Properties predicted by machine learning for materials that may not exist (not calculations)

We ran ML-r²SCAN+rVV10 with HSE06 band edges on α-In2Se3 monolayer (tetrahedral In down) on a Cu (110) electrode (remark: this method failed a lab check) and found that its Schottky barrier height for electrons is 0.2 eV.
When 46.9SiO2-41.3MgO-7.3Al2O3-4.5Ta2O5 glass (mol%) is calculated with an ML model of a learned potential, the volumetric mass density is 3.2 g cm⁻³.